Machine-learning estimates, not calculations

Calculations on R-3m LiPb(11-20) on Fd-3m ScNi2(111) with estimated r2SCAN+rVV10 yield a work of separation (WoS) of 2.17 J m⁻².

With estimated r2SCAN+rVV10, we obtain for Ce (001) deposited on Ta-terminated TaN (10−12) (tungsten carbide type) (remark: this method has passed no lab check, and failed one on pairs that react) an interfacial cleavage energy of 3.09 J m⁻².

Calculations on PdCu3 (100) on Sb2Te3 (0001) with estimated r2SCAN+rVV10 (remark: this method failed a lab check: work of separation) yield a work of separation (WoS) of 1.36 J m⁻².

With estimated r2SCAN+rVV10, we obtain for TaO2 (101) on Nb5Ge3 (101) a work of separation (WoS) of 2.76 J m⁻².